formula  space group  method  remark  result
amorphous Ni97Al3 oxide  -  ML-r2SCAN+rVV10  a learned potential made the glass  mass density ρ_m 5.71 g/cm^3
monoclinic Ba3NdScS6  C2/c  ML-r2SCAN+rVV10  without LO-TO splitting  highest Γ-point phonon frequency 321 cm^-1